Within an ML model of a dielectric-dependent hybrid + spin-orbit coupling, the interface of AgSbO3 with K0.5Ag0.5SbO3, pseudomorphic on K0.5Ag0.5TaO3(001) (remark: this method failed a lab check) is found to have an electron barrier from the first layer into the second of -0.04 eV. Within ML-r2SCAN, a (0001)-oriented surface of MgCo5 (No. 164) is found to have a work function of 3.71 eV. the interface of PbTiO3 with KNbO3, pseudomorphic on LSAT(001) was studied in an ML model of a dielectric-dependent hybrid + spin-orbit coupling (remark: this method failed a lab check), where its electron barrier from the first layer into the second equals -0.59 eV. Within ML-r²SCAN+rVV10, an In(101)/B-ended aluminium diboride-structured TiB2(0001) stack (remark: this method failed a lab check) is found to have a work of separation of 2.42 J/m².